Learned estimates of DFT results (not calculations).

compound & symmetry & case & functional & remark & result \\
\hline
MgTiN2 & R-3m & (10-14) facet & ML-BEEF-vdW, on RPBE's structures & - & E_ads of OOH (BEEF-vdW) 3.7 eV \\
ScMg2Ga4 & I4/mmm & (105) facet & ML-DFT-r2SCAN & - & electron work function 3.9 eV \\
fcc platinum & - & dilute Zn impurity & ML-DFT-r2SCAN & - & enthalpy of solution from the pure element -1.6 eV \\
trigonal CaMg2N2(10-11) with a cubic SnTe(110) overlayer & - & - & ML-r²SCAN+rVV10 & this method failed a lab check & work of separation per unit area 0.6 J/m2 \\
BaMg2P2 & Fddd & vacant P site & ML-r²SCAN+rVV10 with HSE06 band edges & further charges may be stable & (0/-) CTL above the VBM 1.9 eV \\
Ga3SnTe4 & C2/m & - & ML-r²SCAN+rVV10 & - & CBM effective mass 0.3 m0 \\
Li2PdO2 & Immm & substitutional I on the O site & ML-DFT-HSE06 & further charges may be stable & (+/0) CTL above the VBM 2.2 eV \\
C10H12N6O4S2 & P-1 & - & ML-r²SCAN+rVV10 & - & formation enthalpy -0.2 eV/atom \\
monolayer Bi2Se3 on Cu(100) & - & - & ML-r²SCAN+rVV10 with HSE06 band edges & this method failed a lab check & Ec − EF at the interface -0.8 eV \\
Ta5Be8Nb2Al2Pt3 & C2/m & - & ML-DFT-r2SCAN & - & estimated band gap 0.0 eV \\
Cr2Fe2Se2O9 & I4 & - & ML-r²SCAN+U & - & estimated band gap 1.9 eV \\
Ca2CuTeO6 & P-1 & (100) surface & ML-DFT-r2SCAN & - & specific surface energy 1.1 J/m2 \\